Machine-learning estimates, not calculations

[ML-estimated r²SCAN+rVV10] I4/mmm In(110)/P2_1/c NdPO4(010) (remark: this method failed a lab check: work of separation): work of separation = 0.38 J/m²
[ML-estimated r²SCAN+rVV10] Fd-3m NdPt2(111)/Fm-3m Li3Sb(111) (remark: this method failed a lab check: work of separation): work of separation = 1.78 J/m²
[ML-estimated r²SCAN+rVV10] C2/m NbTe2(10-1)/Cmc2_1 K2Se3(010) (remark: this method failed a lab check: work of separation): work of separation = 0.37 J/m²
[ML-estimated r²SCAN+rVV10] P-3m1 HfSe2(0001)/Cmcm Ca3VN3(010): work of separation = 0.78 J/m²
[ML-estimated r²SCAN+rVV10] P6_3/mmc Hf(10-10)/I4/mcm SrS2(001) (remark: this method failed a lab check: work of separation): work of separation = 3.31 J/m²
[ML-estimated r²SCAN+rVV10] Fm-3m TiC(100) on Fd-3m LiGa(111): work of separation = 1.6 J/m²
[ML-estimated r²SCAN+rVV10] Fm-3m Ir(110)/Pm-3m TmTl(110): work of separation = 4.55 J/m²
[ML-estimated r²SCAN+rVV10] R-3c GaF3(10-14) on Fm-3m KI(110): work of separation = 0.67 J/m²
[ML-estimated r²SCAN+rVV10] Cmc21 WP2(010) on I41md TaP(103): work of separation = 1.9 J/m²
[ML-estimated r²SCAN+rVV10] I4_1/amd Sn(110)/P-6m2 MoC(11-20): work of separation = 2.32 J/m²
[ML-estimated r²SCAN+rVV10] Fm-3m LaSe(100)/P6/mmm HfB2(10-11): work of separation = 1.62 J/m²
[ML-estimated r²SCAN+rVV10] Fm-3m Co(111)/Pnma Sn2S3(001) (remark: this method failed a lab check: work of separation): work of separation = 1.67 J/m²
[ML-estimated r²SCAN+rVV10] Fm-3m ThP(100)/Im-3m Fe(100): work of separation = 3.64 J/m²
[ML-estimated r²SCAN+rVV10] P-6m2 ZrTe(11-20)/Pnma NiSi(011): work of separation = 1.92 J/m²
[ML-estimated r²SCAN+rVV10] I4/mmm WSi2(101)/R-3m KNdTe2(10-11) (remark: this method failed a lab check: work of separation): work of separation = 0.76 J/m²
[ML-estimated r²SCAN+rVV10] P-6m2 NbN(10-10)/Fm-3m ThN(100): work of separation = 2.64 J/m²
[ML-estimated r²SCAN+rVV10] Cmcm SrSn(010)/P6_3/mmc TiSe(10-10): work of separation = 0.6 J/m²
[ML-estimated r²SCAN+rVV10] Im-3m Fe(110)/I4/mcm CuAl2(211): work of separation = 4.1 J/m²
[ML-estimated r²SCAN+rVV10] C2/m Pt3Si(11-1) on P-3m1 BaMg2Sb2(10-11) (remark: this method failed a lab check: work of separation): work of separation = 1.74 J/m²
[ML-estimated r²SCAN+rVV10] P6_3/mmc Hf(0001)/R-3c GaF3(0001) (remark: this method failed a lab check: work of separation): work of separation = 3.07 J/m²
[ML-estimated r²SCAN+rVV10] Pm-3m CoAl(110)/Pm-3m BaMoO3(100): work of separation = 2.53 J/m²
[ML-estimated r²SCAN+rVV10] Pm-3m YPt3(100)/Pm-3m MgPd(110): work of separation = 3.35 J/m²
[ML-estimated r²SCAN+rVV10] Fm-3m Au(100)/I4/mcm SrS2(112) (remark: this method failed a lab check: work of separation): work of separation = 1.12 J/m²
[ML-estimated r²SCAN+rVV10] P2_1/m In6S7(001)/I4/mmm BaO2(001): work of separation = 0.35 J/m²
[ML-estimated r²SCAN+rVV10] Pm-3m YPt3(110)/Pmc2_1 InGaN2(100) [wurtzite (11-20)] (remark: this method failed a lab check: work of separation): work of separation = 2.54 J/m²
[ML-estimated r²SCAN+rVV10] Pnma Pt3Ge2(100)/P6_3/mmc Ti(0001): work of separation = 4.57 J/m²
[ML-estimated r²SCAN+rVV10] P4/mmm TiAlN2(001) [rock salt (100)]/C2/m NbAs2(20-1): work of separation = 1.89 J/m²
[ML-estimated r²SCAN+rVV10] Pbam Ti9Se2(100)/I4/mmm Sr2TiO4(110) (remark: this method failed a lab check: work of separation): work of separation = 2 J/m²
[ML-estimated r²SCAN+rVV10] Fm-3m TiC(100)/P6/mmm ThIr5(10-10): work of separation = 3.22 J/m²
[ML-estimated r²SCAN+rVV10] Fm-3m ThN(100)/Fm-3m HfN(100): work of separation = 1.49 J/m²
[ML-estimated r²SCAN+rVV10] P6_3/mmc SrCuAs(0001)/Fm-3m PbF2(111): work of separation = 1.03 J/m²
[ML-estimated r²SCAN+rVV10] P4/mbm Ta3B2(100)/P-6m2 MoP(10-10): work of separation = 4.31 J/m²